Machine-learning estimates, not calculations

Task: estimate the ML-predicted r2SCAN+rVV10 result for P4/mmm FePt (001) on Pnma Ir₂Si (001).
Answer: work of separation 4.27 J/m²

Task: estimate the ML-predicted r2SCAN+rVV10 result for P4/mmm CoPt(100) on P6/mmm ThIr5(10-10).
Answer: work of separation 4.1 J/m²

Task: estimate the ML-predicted r2SCAN+rVV10 result for Pnma Bi₂S₃ (100) on F-43m GaP (110).
Answer: work of separation 0.49 J/m²

Q: What does ML-predicted r2SCAN+rVV10 give for Im-3m Nb (100) on P6₂22 TaGe₂ (10-10)?
A: The work of separation is 4.05 J/m².

Task: estimate the ML-predicted r2SCAN+rVV10 result for C2/m SrBi₂O₄ (100) on I-42d MgGeAs₂ (001).
Answer: work of separation 0.3 J/m²

Task: estimate the ML-predicted r2SCAN+rVV10 result for Im-3m Ir₃Ge₇ (100) on Pm-3m PbTiO₃ (100) (remark: this method failed a lab check: work of separation).
Answer: work of separation 1.05 J/m²

Task: estimate the ML-predicted r2SCAN+rVV10 result for P63/mmc Ru(0001) on P-6m2 MoP(10-10).
Answer: work of separation 4.41 J/m²

Q: What does ML-predicted r2SCAN+rVV10 give for Au(111) on Mg-ended MgB2(0001) (aluminium diboride structure) (remark: this method has passed no lab check, and failed one on pairs that react)?
A: The work of separation is 3.03 J/m².

Task: estimate the ML-predicted r2SCAN+rVV10 result for C2/m HgCdO2(100) on R-3m SrZrN2(10-14).
Answer: work of separation 1.55 J/m²

Q: What does ML-predicted r2SCAN+rVV10 give for C2/m NbSb₂ (10-1) on Fm-3m Pt (111)?
A: The work of separation is 2.54 J/m².

Task: estimate the ML-predicted r2SCAN+rVV10 result for R-3m SrZrN2(10-14) on Immm RbO(001).
Answer: work of separation 0.26 J/m²

Task: estimate the ML-predicted r2SCAN+rVV10 result for Cmcm CaAg (001) on Fm-3m Yb (110).
Answer: work of separation 1.41 J/m²

Task: estimate the ML-predicted r2SCAN+rVV10 result for P6₃/mmc Pt₂B (0001) on Fm-3m LiI (100) (remark: this method failed a lab check: work of separation).
Answer: work of separation 0.84 J/m²

Task: estimate the ML-predicted r2SCAN+rVV10 result for P2₁/m Ir₄Si₅ (10-1) on Pnma Pt₃Ge₂ (001).
Answer: work of separation 2.25 J/m²

Task: estimate the ML-predicted r2SCAN+rVV10 result for Fd-3m ZrW₂ (100) on P6₃/mmc Tl (10-10).
Answer: work of separation 2.52 J/m²

Q: What does ML-predicted r2SCAN+rVV10 give for Fm-3m Pb (111) on P-42₁m BaSe₃ (001) (remark: this method failed a lab check: work of separation)?
A: The work of separation is 0.53 J/m².